ML-r2SCAN+rVV10 predicts that 2L-SnTaSe₃ (remark: this method failed a lab check) has a W_sep of 0.344 J/m².
ML-r2SCAN+rVV10 predicts that 2L-TaPdTe₃ (remark: this method failed a lab check) has a W_sep of 0.366 J/m².
ML-r2SCAN+rVV10 predicts that 2L-PtI₄ (remark: this method failed a lab check) has a W_sep of 0.267 J/m².
ML-r2SCAN+rVV10 gives 2L-GeBi₂Te₄ (remark: this method failed a lab check) a W_sep of 0.314 J/m².
ML-r2SCAN+rVV10 predicts that 2L-SnP₂ (remark: this method failed a lab check) has a W_sep of 0.360 J/m².
ML-r2SCAN+rVV10 predicts that bilayer Ta3TeCl7 (remark: this method failed a lab check) has a W_sep of 0.242 J/m².
ML-r2SCAN+rVV10 gives 2L-NiS₂ (remark: this method failed a lab check) a W_sep of 0.448 J/m².
ML-r2SCAN+rVV10 gives 2L-LaSe₃ (remark: this method failed a lab check) a W_sep of 0.343 J/m².